crystal; space group; theory; result
Y2Pt2Ge; P2/c; ML-r2SCAN; minimum reflectance of the dip 41.0 %
FeTi2SbO8; C2/m; ML-HSE06; energy gain of the FM state over the most stable alternative spin configuration -12 meV per magnetic atom
KGeIO6; P312; ML-r2SCAN; vibrational free energy at 1000 K -198 meV/atom
CaSn8BiPt; R3m; ML-r2SCAN; volume-normalized absorption cross section of a small nanosphere in water (700–1350 nm) 2.76 μm²/μm³